Estimated by a model fitted to DFT

* InP, vanadium hopping between interstitial positions, singly positive: ML-r2SCAN meta-GGA migration barrier 1.01 eV
* AlN (space group P63mc), Sb migration by the vacancy mechanism, wurtzite, on Al's site, paired with a vacancy of Al, charge -1: ML-estimated r2SCAN meta-GGA migration barrier 3 eV
* SiC (space group P6_3mc, No. 186), Zn hopping between interstitial positions, 4H, singly positive: ML-estimated r2SCAN meta-GGA migration barrier 1.13 eV
* Y3Al5O12 (space group Ia-3d, No. 230), Sb hopping between interstitial positions, garnet, net charge +5: ML-HSE06 hybrid DFT migration barrier 2.01 eV
* ZnTe (space group F-43m), Ge migration by the vacancy mechanism, zinc-blende, on Zn's site, paired with a vacancy of Zn, charge -2: ML-predicted r2SCAN meta-GGA migration barrier 1.62 eV
* ZnSe, vacancy-assisted diffusion of substitutional Ge on Zn sites, net charge 0: ML-predicted r2SCAN meta-GGA migration barrier 1.81 eV
* HfO2 (space group Pca2_1, No. 29), vacancy-assisted diffusion of substitutional P on O sites, polar orthorhombic, singly positive: ML-HSE06 hybrid DFT migration barrier 1.68 eV
* MoS2 (space group P6_3/mmc, No. 194), Ga hopping between interstitial positions, bulk 2H, singly negative: surrogate r2SCAN meta-GGA migration barrier 1.16 eV
* C (space group Fd-3m, No. 227), vanadium hopping between interstitial positions, diamond-cubic, doubly positive: ML-estimated r2SCAN meta-GGA migration barrier 2.41 eV
* ZnS (space group F-43m), Ti migration by the interstitial mechanism, zinc-blende, charge +2: ML-estimated r2SCAN meta-GGA migration barrier 1.2 eV
* La2O3 (space group P-3m1, No. 164), vacancy-assisted diffusion of substitutional As on O sites, hexagonal, singly negative: ML-predicted r2SCAN meta-GGA migration barrier 2.92 eV
* ZrO2 (space group P2_1/c, No. 14), Sb hopping between interstitial positions, monoclinic, triply positive: ML-estimated HSE06 hybrid DFT migration barrier 2.42 eV
* Au, vacancy-assisted diffusion of substitutional vanadium on Au sites: ML-predicted r2SCAN meta-GGA migration barrier 0.67 eV
* BAs (space group F-43m, No. 216), Ti hopping between interstitial positions, zinc-blende, doubly positive: ML-predicted r2SCAN meta-GGA migration barrier 2.54 eV
* CaF2 (space group Fm-3m, No. 225), Ga hopping between interstitial positions, fluorite-type, triply positive: surrogate r2SCAN meta-GGA migration barrier 1.88 eV
* GaSb, vacancy-assisted diffusion of substitutional Mo on Ga sites, singly negative: ML-r2SCAN meta-GGA migration barrier 1.67 eV
* Sc2O3 (space group Ia-3, No. 206), C hopping between interstitial positions, bixbyite, net charge 0: surrogate r2SCAN meta-GGA migration barrier 2.16 eV
* TiSi2 (space group Fddd, No. 70), vacancy-assisted diffusion of substitutional Mo on Si sites, C54: surrogate r2SCAN meta-GGA migration barrier 2.01 eV
* TiC (space group Fm-3m, No. 225), vacancy-assisted diffusion of substitutional Cl on Ti sites, rock-salt: ML-r2SCAN meta-GGA migration barrier 4.98 eV
* Ga2O3 (space group C2/m, No. 12), vacancy-assisted diffusion of substitutional As on O sites, β-phase, singly positive: ML-estimated r2SCAN meta-GGA migration barrier 2.52 eV
* ordered Hf0.5Zr0.5O2 (space group Pc, No. 7), Au hopping between interstitial positions, ordered ferroelectric, doubly positive: ML-HSE06 hybrid DFT migration barrier 1.74 eV
* LaAlO3 (space group R-3c, No. 167), Pt hopping between interstitial positions, rhombohedral, doubly positive: estimated r2SCAN meta-GGA migration barrier 2.38 eV
* YOF (space group R-3m), Mn migration by the interstitial mechanism, rhombohedral, charge +3: ML-estimated r2SCAN meta-GGA migration barrier 1.99 eV
* SnO2 (space group P4_2/mnm, No. 136), H hopping between interstitial positions, rutile, singly negative: ML-estimated r2SCAN meta-GGA migration barrier 0.68 eV
* Si (space group Fd-3m), N migration by the interstitial mechanism, diamond-cubic, charge 0: ML-predicted r2SCAN meta-GGA migration barrier 1.14 eV
* In2O3 (space group Ia-3, No. 206), Br hopping between interstitial positions, bixbyite, triply positive: ML-r2SCAN meta-GGA migration barrier 1.5 eV
* HfSiO4 (space group I4_1/amd, No. 141), Ti hopping between interstitial positions, zircon-type, net charge 0: estimated r2SCAN meta-GGA migration barrier 0.46 eV
* SnO (space group P4/nmm, No. 129), vanadium hopping between interstitial positions, tetragonal, doubly positive: ML-estimated r2SCAN meta-GGA migration barrier 0.92 eV
* BeO (space group P63mc), Te migration by the interstitial mechanism, wurtzite, charge +6: ML-predicted r2SCAN meta-GGA migration barrier 4.52 eV
* ZrSiO4 (space group I4_1/amd, No. 141), vacancy-assisted diffusion of substitutional Br on O sites, zircon-type, singly positive: ML-predicted r2SCAN meta-GGA migration barrier 3.94 eV
* Nb, vacancy-assisted diffusion of substitutional Mg on Nb sites: ML-estimated r2SCAN meta-GGA migration barrier 0.85 eV
* Ge (space group Fd-3m), Ru migration by the interstitial mechanism, diamond-cubic, charge +1: ML-estimated r2SCAN meta-GGA migration barrier 0.53 eV